Lu2Si2S7 (P41212); ML-r2SCAN meta-GGA; band gap pressure coefficient -1 meV/GPa
Ba3Zr2HfO9 (P-3m1); ML-r2SCAN meta-GGA; band gap pressure coefficient 16 meV/GPa
calcium copper tin oxide CaCu2SnO4 (C2/m); ML-r2SCAN meta-GGA; band gap pressure coefficient 34 meV/GPa
Sn3TeSeO (P21/m); ML-r2SCAN+rVV10; band gap pressure coefficient -138 meV/GPa
C8H24CrN2S10Hg4 (I-4); ML-r2SCAN+rVV10; band gap pressure coefficient -2 meV/GPa
C16H10O10Ba2 (P-1); ML-r2SCAN+rVV10; band gap pressure coefficient -59 meV/GPa
barium strontium magnesium sulfide Ba2Sr3MgS6 (C2/m); ML-r2SCAN+rVV10; band gap pressure coefficient -43 meV/GPa
K2InCl3 (Pmmn); ML-r2SCAN+rVV10; band gap pressure coefficient -102 meV/GPa
Rb2YH3P4O14 (P21/c); ML-r2SCAN meta-GGA; band gap pressure coefficient 120 meV/GPa
RaScMn2P2O11 (P-1); ML-r2SCAN+U; band gap pressure coefficient 6 meV/GPa
magnesium lanthanum nitride Mg6LaN5 (P63/mcm); ML-r2SCAN meta-GGA; band gap pressure coefficient 18 meV/GPa
palladium tantalum fluoride PdTaF6 (C2/m); ML-r2SCAN+rVV10; band gap pressure coefficient -25 meV/GPa
MgAl4SiP6 (P-421m); ML-r2SCAN meta-GGA; band gap pressure coefficient -18 meV/GPa
radium calcium fluoride Ra4CaF10 (I4/m); ML-r2SCAN meta-GGA; band gap pressure coefficient 69 meV/GPa
Pb2(SeO4)F2 (C2/m); ML-r2SCAN meta-GGA; band gap pressure coefficient -31 meV/GPa